NbZn8Bi3Mo8Rh3 (space group P3m1, no. 156) / ML-r²SCAN / reflectance (450 nm) 58.3 %
LaCuAsO (space group P-31m, no. 162) / ML-r²SCAN / reflectance (450 nm) 29.1 %
ScAuZnSn (space group F-43m, no. 216) / ML-r²SCAN / reflectance (450 nm) 57.7 %
Ba2ScGe6 (space group Immm, no. 71) / ML-r²SCAN / reflectance (450 nm) 45.7 %
W2AlGe3 (space group P4mm, no. 99) / ML-r²SCAN / reflectance (450 nm) 48.1 %
Ba3Fe7Ag2 (space group R-3m, no. 166) / ML-r²SCAN / reflectance (450 nm) 49.5 %
Sr3Sc4Ga4 (space group I-43m, no. 217) / ML-r²SCAN / reflectance (450 nm) 47.1 %
MoPd6Ni2 (space group C2/m, no. 12) / ML-r²SCAN / reflectance (450 nm) 70.0 %
CaAgGa2Mn4 (space group P4/mmm, no. 123) / ML-r²SCAN / reflectance (450 nm) 46.4 %
Pd8Cu2Te (space group C2/m, no. 12) / ML-r²SCAN / reflectance (450 nm) 56.3 %
Hf6MnAs2 (space group P-62m) / ML-r²SCAN / reflectance (450 nm) 48.2 %
Ba8ScZnPt (space group P-6) / ML-r²SCAN / reflectance (450 nm) 46.8 %